Machine-learning estimates for materials that may not exist (not simulated directly):

When CuAlSe₂(103) contacted by WSi₂(001) is calculated with ML-r2SCAN+rVV10 with HSE06 band edges (remark: this method failed a lab check), the barrier height Φ_Bn is 1.24 eV.

When Fm-3m YSb(100) on Pca21 HfO2(100) is calculated with ML-r2SCAN+rVV10 with HSE06 band edges (remark: this method failed a lab check), the barrier height Φ_Bn is 1.57 eV.

We ran ML-r2SCAN+rVV10 with HSE06 band edges on Rb₂SnCl₆(110) contacted by TiH₂(101) (remark: this method failed a lab check) and found that its barrier height Φ_Bn is 0.09 eV.

When LiErS₂(101̄4) (R3̄m) contacted by TiC(100), coincidence cell 2 is calculated with ML-r2SCAN+rVV10 with HSE06 band edges (remark: this method failed a lab check; 4f levels left out), the barrier height Φ_Bn is 1.38 eV.